Estimated by a model fitted to DFT

- ferroelectric orthorhombic HfO2, defect pair of As on the Hf site and W on the Hf site: ML-estimated hybrid DFT (HSE06) binding energy (positive if they attract) (between neutral defects) 0.88 eV
- 4H-SiC, defect pair of a C antisite on the Si site and a Fe interstitial defect: ML-estimated hybrid DFT (HSE06) binding energy (positive if they attract) (C_Si(0) + Fe_i(+1) → C_Si–Fe_i(+1)) 1.18 eV
- monoclinic ZrO2 (P2_1/c, No. 14), defect pair of C on the Zr site and Ta on the Zr site: ML-hybrid DFT (HSE06) binding energy (positive if they attract) (C_Zr(-2) + Ta_Zr(+1) → C_Zr–Ta_Zr(-1)) 0.67 eV